Crystal & Symmetry & Method & 11 component of the elastic stiffness tensor in Voigt notation [GPa] \\
\hline
Y-Au-Pt compound YAu$_2$Pt & P4/mmm & ML-r2SCAN meta-GGA & 173 \\
scandium titanium boride (Sc$_2$TiB$_5$) & Cmcm & ML-r2SCAN meta-GGA & 471 \\
silver magnesium oxide (AgMgO$_2$) & Cmmm & ML-r2SCAN meta-GGA & 239 \\
Sr$_5$Al$_2$Zn$_3$P$_5$Ru$_5$ & P$\bar{6}$m2 & ML-r²SCAN+rVV10 & 182 \\
Ni-Al-Sn compound Ni$_5$Al$_2$Sn & I4/mmm & ML-r2SCAN meta-GGA & 255 \\
scandium silicide (Sc$_5$Si$_4$) & Pnma & ML-r2SCAN meta-GGA & 172 \\
calcium iridium oxide (CaIr$_4$O$_8$) & Cm & ML-r2SCAN meta-GGA & 266 \\
Y-Ir-Zn compound Y$_2$Ir$_3$Zn & R$\bar{3}$m & ML-r2SCAN meta-GGA & 284 \\
Hf$_2$TiNi$_2$Ga$_2$As$_4$ & Pm & ML-r2SCAN meta-GGA & 201 \\
yttrium titanium iron carbide (Y$_3$Ti$_8$Fe$_3$C$_5$) & P4$_2$/mmc & ML-r2SCAN meta-GGA & 270 \\
Ba$_2$SnS$_3$F$_2$ & Pnma & ML-r²SCAN+rVV10 & 78 \\
alpha-NaFeO2-type KErSe$_2$ & - & ML-r²SCAN+rVV10 & 89 \\
Zr-Au-Ga compound Zr$_3$Au$_2$Ga$_3$ & P$\bar{6}$2m & ML-r2SCAN meta-GGA & 178 \\
titanium zirconium nickel arsenide (Ti$_2$ZrNi$_4$As$_4$) & Pm & ML-r2SCAN meta-GGA & 228 \\
lanthanum nickel selenide (La$_3$Ni$_2$Se) & P$\bar{3}$m1 & ML-r²SCAN+rVV10 & 86 \\
CoOsAlMg & F-43m & ML-r2SCAN meta-GGA & 212 \\
hafnium gold carbide (Hf$_3$AuC) & P4/m & ML-r2SCAN meta-GGA & 322 \\
Mg-Zr-Fe compound Mg$_2$ZrFe$_3$ & P4/mmm & ML-r2SCAN meta-GGA & 120 \\
BaIr2Si2 & Cmce & ML-r2SCAN meta-GGA & 211 \\
Sm-Co-Ga compound Sm$_4$Co$_3$Ga$_{16}$ & P4/mmm & ML-r2SCAN meta-GGA & 180 \\
scandium iridium germanide (Sc$_2$Ir$_3$Ge) & R$\bar{3}$m & ML-r2SCAN meta-GGA & 361 \\
protactinium silicide (PaSi$_3$) & Pm$\bar{3}$m & ML-r2SCAN meta-GGA & 240 \\
bismuth dysprosium sulfide (Bi$_6$DyS$_8$) & Fm$\bar{3}$m & ML-r²SCAN+rVV10 & 88 \\
Ba-Ag-Mg compound BaAg$_6$Mg$_2$ & C2/m & ML-r2SCAN meta-GGA & 79 \\